Learned estimates of DFT results for materials that may not exist (not calculations):

We ran ML-HSE06 on a Si_As center in tetragonal ordered Ga0.5Al0.5As [No. 122] (remark: further charges may be stable) and found that its transition level above valence band (0/-1) is 0.16 eV.
We ran ML-r2SCAN with HSE06's shift on non-crystalline Ge28Te21Se15S36 (remark: a learned potential made the glass; this method failed a lab check) and found that its predicted Tauc gap is 1.29 eV.
When hexagonal YGa2 (11-20) on an orthorhombic BaCl2 (001) substrate is calculated with ML-r2SCAN+rVV10 with HSE06 band edges (remark: this method failed a lab check), the electron barrier is 2.03 eV.
We ran ML-r2SCAN+rVV10 on monoclinic ordered CsSn0.5Ge0.5Te2 [No. 14] and found that its formation energy is -0.68 eV/atom.